Estimated by a model fitted to DFT

4H-SiC [P63mc], Sn on C's site next to interstitial C; ML-DFT-HSE06; pair binding energy (isolated defects minus complex) for (Sn_C–C_i) (q = 0) from Sn_C (q = 0) + C_i (q = 0) 0.85 eV
aluminum nitride, Fe_i-Sn_Al; ML-estimated DFT-HSE06; pair binding energy (isolated defects minus complex) for Fermi energy at the conduction band edge 0.75 eV
baddeleyite-type hafnium oxide, N_i-Ba_Hf; estimated DFT-HSE06; pair binding energy (isolated defects minus complex) for Fermi level at the host's own trapped hole's level 0.54 eV
monoclinic ZrO2 [P21/c], La on Zr's site next to interstitial Mn; surrogate DFT-HSE06; pair binding energy (isolated defects minus complex) for Fermi energy at mid-gap 0.68 eV